Surrogate-model predictions

Calculations on P4/mcc NbTe4(100) on Immm V3B4(001) with ML-predicted r²SCAN+rVV10 yield a work per unit area to separate the interface into two free surfaces of 2.21 J/m^2.

With ML-predicted r²SCAN+rVV10, we obtain for a Ce(001)/TiAl-ended Ti₃AlN(001) stack (remark: this method has passed no lab check, and failed one on pairs that react) a reversible work per unit area to separate the interface into two free surfaces of 2.37 J/m^2.

With ML-predicted r²SCAN+rVV10, we obtain for a film of Pm3̄m TaIr₃(111) on P4₂/mnm FeF₂(101) (remark: this method failed a lab check: work of separation) a work per unit area to separate the interface into two free surfaces of 1.76 J/m^2.

With ML-predicted r²SCAN+rVV10, we obtain for a film of Pm3̄m ScPt(110) on Pm3̄n V₃Ge(100) a work per unit area to separate the interface into two free surfaces of 3.33 J/m^2.

Calculations on a film of C2/m Hf₂Te(001) on I4/mmm Y₂BiO₂(001) with ML-predicted r²SCAN+rVV10 yield a work per unit area to separate the interface into two free surfaces of 1.51 J/m^2.

Calculations on Pm-3m NdCd(100) on Pm-3m YbIn(111) with ML-predicted r²SCAN+rVV10 yield a work per unit area to separate the interface into two free surfaces of 2.17 J/m^2.

Calculations on a film of P6₃/mmc Ti₂AlC(0001) on Cmcm InBr(110) with ML-predicted r²SCAN+rVV10 (remark: this method failed a lab check: work of separation) yield a work per unit area to separate the interface into two free surfaces of 2.39 J/m^2.

With ML-predicted r²SCAN+rVV10, we obtain for a film of Pnma GdScO₃(100) on Cmc2₁ Bi₂SiO₅(100) a work per unit area to separate the interface into two free surfaces of 2.24 J/m^2.

Calculations on an Au(001)/YAlO₃(100) stack with ML-predicted r²SCAN+rVV10 (remark: this method failed a lab check: a work of adhesion's change between two substrates) yield a reversible work per unit area to separate the interface into two free surfaces of 1.01 J/m^2.

Calculations on Ga(010) on ZrO2(111) (baddeleyite structure) with ML-predicted r²SCAN+rVV10 (remark: this method failed a lab check: a work of adhesion's change between two substrates) yield a reversible work per unit area to separate the interface into two free surfaces of 0.69 J/m^2.

With ML-predicted r²SCAN+rVV10, we obtain for a film of Fm3̄m Ca(110) on P6₃/mmc AgCoO₂(101̄0) (remark: this method failed a lab check: work of separation) a work per unit area to separate the interface into two free surfaces of 2.95 J/m^2.

Calculations on Fm-3m Pt(111) on P63/mmc Ti2GaC(0001) with ML-predicted r²SCAN+rVV10 yield a work per unit area to separate the interface into two free surfaces of 6.16 J/m^2.

Calculations on a film of Cc Cu₂GeSe₃(010) on Cmce P(010) with ML-predicted r²SCAN+rVV10 yield a work per unit area to separate the interface into two free surfaces of 0.24 J/m^2.

With ML-predicted r²SCAN+rVV10, we obtain for a film of P6/mmm TaB₂(101̄2) on R3̄m Y₂C(0001) a work per unit area to separate the interface into two free surfaces of 3.01 J/m^2.

Calculations on a film of P6₃/mmc Ti₃AlC₂(0001) on P4/mmm MnIr(110) with ML-predicted r²SCAN+rVV10 yield a work per unit area to separate the interface into two free surfaces of 4.98 J/m^2.

Calculations on a film of Pm3̄m ZrRu(110) on Pm3̄m TaIr₃(111) with ML-predicted r²SCAN+rVV10 yield a work per unit area to separate the interface into two free surfaces of 5.1 J/m^2.

With ML-predicted r²SCAN+rVV10, we obtain for a film of Fd3̄m LaMg₂(111) on P6/mmm TaB₂(0001) a work per unit area to separate the interface into two free surfaces of 3.86 J/m^2.

With ML-predicted r²SCAN+rVV10, we obtain for Fm-3m SrS(100) on Pm-3m RbCaF3(110) a work per unit area to separate the interface into two free surfaces of 0.53 J/m^2.

Calculations on a film of Pm3̄m TmIn₃(110) on Fm3̄m CaF₂(110) with ML-predicted r²SCAN+rVV10 (remark: this method failed a lab check: work of separation) yield a work per unit area to separate the interface into two free surfaces of 0.78 J/m^2.

With ML-predicted r²SCAN+rVV10, we obtain for a film of P4/mmm NbRu(101) on I4/mcm Zr₂Ni(211) a work per unit area to separate the interface into two free surfaces of 4.25 J/m^2.

Calculations on I4122 CdAs2(110) on Pmn21 Te2SO7(110) with ML-predicted r²SCAN+rVV10 yield a work per unit area to separate the interface into two free surfaces of 0.74 J/m^2.

With ML-predicted r²SCAN+rVV10, we obtain for a film of Pm3̄m BaSnO₃(110) on Pnma Sb₂Se₃(100) a work per unit area to separate the interface into two free surfaces of 0.7 J/m^2.

Calculations on a film of P6₃/mmc Tc(0001) on R3̄ La₄Ti₃O₁₂(011̄2) with ML-predicted r²SCAN+rVV10 (remark: this method failed a lab check: work of separation) yield a work per unit area to separate the interface into two free surfaces of 1.36 J/m^2.

With ML-predicted r²SCAN+rVV10, we obtain for a Ca(001)/YB₂(101̄1) stack (remark: this method has passed no lab check, and failed one on pairs that react) a reversible work per unit area to separate the interface into two free surfaces of 1.71 J/m^2.